Calculated results with some random noise added

compound & system & functional & remark & binding energy (attraction positive) for Ba_Hf(0) + Ti_Hf(0) → Ba_Hf–Ti_Hf(0) [eV] \\
\hline
monoclinic HfO2 & complex of Ba in place of one Hf atom and a Ti_Hf substitution & approximate HSE06 & the host may rearrange around Ba_Hf–Ti_Hf(0); the host may rearrange around Ba_Hf(0) & 1.19 \\